# Estimates from a network trained on simulations for materials that may not exist

Calculations on LaCr₉Al₂ [I4₁/amd] with ML-r2SCAN yield an interband ε2 (0.5 eV) of 47.

Calculations on YRu12B6 [R-3m] with ML-r2SCAN yield an interband ε2 (0.5 eV) of 110.

With ML-r2SCAN, we obtain for Mg₂Cu₂Ge₃ [C2/m] an interband ε2 (0.5 eV) of 64.

With ML-r2SCAN, we obtain for CaMg9Al2 [I41/amd] an interband ε2 (0.5 eV) of 121.

Calculations on YIn₂S [Cmc2₁] with ML-r²SCAN+rVV10 yield an interband ε2 (0.5 eV) of 30.8.

With ML-r2SCAN, we obtain for MnPd₅In₂ [Fmmm] an interband ε2 (0.5 eV) of 62.

With ML-r2SCAN, we obtain for TePtSb [F-43m] an interband ε2 (0.5 eV) of 41.8.

With ML-r2SCAN, we obtain for Hf3TiRu2 [P4/mmm] an interband ε2 (0.5 eV) of 51.

With ML-r2SCAN, we obtain for Ag4Pd5 [I4/mmm] an interband ε2 (0.5 eV) of 50.

With ML-r2SCAN, we obtain for Ru₃Cu₅ [Pmm2] an interband ε2 (0.5 eV) of 88.

Calculations on Sr₂IrPtN [P4/mmm] with ML-r2SCAN yield an interband ε2 (0.5 eV) of 19.4.

Calculations on Y₂SiAu₃ [Fmmm] with ML-r2SCAN yield an interband ε2 (0.5 eV) of 57.

Calculations on Hf₃TiNb₃ZnInSn [P4/mmm] with ML-r2SCAN yield an interband ε2 (0.5 eV) of 69.

With ML-r2SCAN, we obtain for SrPtN [P4/mmm] an interband ε2 (0.5 eV) of 8.7.

Calculations on AgCr₂As₂S₄ [P3m1] with ML-r2SCAN yield an interband ε2 (0.5 eV) of 5.9.

With ML-r2SCAN, we obtain for Sr₂Zn₄InCo₃ [P4̄m2] an interband ε2 (0.5 eV) of 63.

Calculations on Zn₅Mg₄Cu [P4/mmm] with ML-r2SCAN yield an interband ε2 (0.5 eV) of 118.

With ML-r²SCAN+rVV10, we obtain for Ba₃₁La₇In₂Ga₇Rh₂ [P6̄2m] an interband ε2 (0.5 eV) of 47.

With ML-r2SCAN, we obtain for Sm₅Fe₂Bi [I4/mcm] an interband ε2 (0.5 eV) of 55.

Calculations on Sc₂Zn₂Hf [I4/mmm] with ML-r2SCAN yield an interband ε2 (0.5 eV) of 50.

Calculations on Sc₅ZrRh₆ [P31m] with ML-r2SCAN yield an interband ε2 (0.5 eV) of 71.

With ML-r2SCAN, we obtain for MgNi₅Au₆ [Immm] an interband ε2 (0.5 eV) of 79.

Calculations on Hf₉InSn₂ [P4/mmm] with ML-r2SCAN yield an interband ε2 (0.5 eV) of 73.

Calculations on CuAu₁₁In [C2/m] with ML-r2SCAN yield an interband ε2 (0.5 eV) of 99.

Calculations on La₉Ta₈AlSb₃ [P2₁/c] with ML-r2SCAN yield an interband ε2 (0.5 eV) of 66.

Calculations on Mg₈In₃ [C2/m] with ML-r2SCAN yield an interband ε2 (0.5 eV) of 118.

With ML-r2SCAN, we obtain for Zn2PtAg3Ga4 [P-4m2] an interband ε2 (0.5 eV) of 104.

Calculations on Ca₃Rh₇Bi₄ [C2/m] with ML-r2SCAN yield an interband ε2 (0.5 eV) of 61.

With ML-r2SCAN, we obtain for Ti₂Al₂ZnNi₃Ag₈ [C2/m] an interband ε2 (0.5 eV) of 74.

Calculations on MgRhZn6 [P4/mmm] with ML-r2SCAN yield an interband ε2 (0.5 eV) of 64.

Calculations on PdSiAuBi [F-43m] with ML-r2SCAN yield an interband ε2 (0.5 eV) of 61.

Calculations on TiPdPt4 [P-6m2] with ML-r2SCAN yield an interband ε2 (0.5 eV) of 90.